{"formula": "hexagonal InGaO3(10-10) covered by tetragonal Sn(101)", "xc": "ML-r2SCAN+rVV10 with HSE06 band edges", "remark": "this method failed a lab check", "electron barrier [eV]": 0.17}
{"formula": "Ag5 Al3 O17 Te4", "sg": "F-43m", "xc": "ML-r²SCAN", "formation energy [eV/atom]": -1.34}
{"formula": "CrTi7(CO3)16", "sg": "P-1", "xc": "ML-HSE", "predicted band gap [eV]": 1.78}
{"formula": "VNi2Ga in contact with Si(111)", "xc": "ML-r2SCAN with HSE06 band edges", "remark": "this method failed a lab check", "electron barrier [eV]": 0.44}
{"formula": "Co1 Na2", "sg": "I4/mmm", "xc": "ML-r²SCAN", "remark": "without LO-TO splitting", "highest zone-center phonon [cm-1]": 314}
{"formula": "SrxPb1−xSnO3 (x = 0.5)/LaScxY1−xO3 (x = 0.75) heterojunction, coherently strained to (001)-oriented PbHf0.75Ti0.25O3", "xc": "an ML model of a dielectric-dependent hybrid + SOC", "remark": "this method failed a lab check", "electron barrier from the first layer into the second [eV]": 2.64}
{"formula": "CuAu(101) bonded to rock salt-type KCl(110)", "xc": "ML-r2SCAN+rVV10", "remark": "this method failed a lab check", "work of separation [J/m²]": 0.45}
{"formula": "Ba4SrTiV2O12", "sg": "Fd-3m", "xc": "ML-HSE", "predicted band gap [eV]": 3.12}
{"formula": "NaCuTe", "sg": "P63/mmc", "case": "Te on Na's site", "xc": "ML-r2SCAN+rVV10 with HSE06 band edges", "remark": "further charges may be stable", "transition level above valence band (0/-1) [eV]": 0.38}
{"formula": "Cl1 Eu1 Mo1 O4", "sg": "P-1", "xc": "ML-r²SCAN", "hole mass [m_e]": 3.6}
{"formula": "Nb0.56Cu0.19P0.25 glass", "xc": "ML-r²SCAN", "remark": "a learned potential made the glass", "formation energy [eV/atom]": -0.41}
{"formula": "Al0.75Ga0.25P/Ge on Ge(001)", "xc": "ML-HSE06 + SOC", "remark": "this method failed a lab check", "electron barrier from the first layer into the second [eV]": 0.32}
{"formula": "AlIn/Al2O3 interface, with 4.5 O/nm² at the interface", "xc": "ML-r²SCAN", "remark": "a learned potential made the glass", "unrelaxed work of separation [J/m²]": 2.61}
{"formula": "beryllium telluride", "sg": "P63mc", "case": "Li on the Be site", "xc": "ML-HSE", "remark": "further charges may be stable", "transition level above valence band (0/-1) [eV]": 0.06}
{"formula": "ordered Zn2Zr0.5Ti0.5O4", "sg": "C2/m", "xc": "ML-r²SCAN", "remark": "without LO-TO splitting", "highest zone-center phonon [cm-1]": 714}
{"formula": "Cl4 F2 K2 Os1 (10-10)", "sg": "P63mc", "xc": "ML-r2SCAN+rVV10", "ionization potential [eV]": 5.14}
{"formula": "Cu3 F14 Hf2", "sg": "P-1", "xc": "ML-r²SCAN", "remark": "without LO-TO splitting", "highest zone-center phonon [cm-1]": 643}
{"formula": "Cd5SeS4", "sg": "I-4m2", "xc": "ML-HSE", "predicted band gap [eV]": 1.92}
{"formula": "Ca2Er3Te6", "sg": "C2/m", "xc": "ML-r2SCAN+rVV10", "plasma frequency [eV]": 2.76}
{"formula": "LaBiAs2O8", "sg": "I-4m2", "xc": "ML-r²SCAN", "electronic permittivity": 3.95}
{"formula": "F14 Fe3 Li2 Sr2", "sg": "R3", "xc": "ML-r2SCAN+U and HSE06", "electronic permittivity": 2.24}
{"formula": "Ir(111) on B-ended ZrB2(0001) (aluminium diboride structure)", "xc": "ML-r2SCAN+rVV10", "remark": "this method failed a lab check", "work of separation [J/m²]": 5.02}
{"formula": "VNb2Mo3", "sg": "P-3m1", "case": "(02-21) surface", "xc": "ML-r²SCAN", "surface energy [J/m2]": 3.06}
{"formula": "Ti0.57Si0.28B0.15 glass", "xc": "ML-r²SCAN", "remark": "a learned potential made the glass", "density [g/cm³]": 4.28}
{"formula": "P42/mnm GeO2(100) on Fm-3m CeO2(111)", "xc": "ML-r2SCAN+rVV10", "remark": "this method failed a lab check", "work of separation [J/m²]": 0.95}
{"formula": "Ag8 Al7 Cu15 Ge1 Pb1 Te32 (201)", "sg": "P-4", "xc": "ML-r²SCAN", "surface energy [J/m2]": 0.35}
{"formula": "K1 O10 Sr2 Ta3 (101)", "sg": "P4/mmm", "case": "from the bulk band edges", "xc": "ML-r²SCAN", "ionization potential [eV]": 5.86}
{"formula": "Al9 Ni2 Rh3", "sg": "Immm", "xc": "ML-r²SCAN", "bulk modulus [GPa]": 157}
{"formula": "Ba1 Cs1 Nb1 S4", "sg": "P21/m", "xc": "ML-r2SCAN and r2SCAN+rVV10", "electronic permittivity": 4.18}
{"formula": "C1 Rh3 Zn1", "sg": "Pm-3m", "xc": "ML-r2SCAN+rVV10", "formation energy [eV/atom]": -0.11}
{"formula": "NaZn2AlS4", "sg": "I-42m", "xc": "ML-r2SCAN+rVV10", "bulk modulus [GPa]": 63}
{"formula": "PbTiO3/NaTaxNb1−xO3 (x = 0.5) heterojunction, coherently strained to (001)-oriented SrTiO3", "xc": "an ML model of a dielectric-dependent hybrid + SOC", "remark": "this method failed a lab check", "hole barrier from the first layer into the second [eV]": 1.36}